Machine-learning estimates, not calculations

Formula, Symmetry, Case, Method, Result
3C-SiC, F-43m, Bi on C's site next to In on C's site, ML-predicted HSE06 hybrid DFT, Eb (> 0 is attractive) for neutral defects 1.23 eV
monoclinic HfO2, -, pair made of an interstitial Co atom and Sc incorporated on the Hf sublattice, ML-predicted HSE06 hybrid DFT, Eb (> 0 is attractive) for (Sc_Hf-Co_i) (q = 0) from Sc_Hf (q = -1) + Co_i (q = +1) 0.48 eV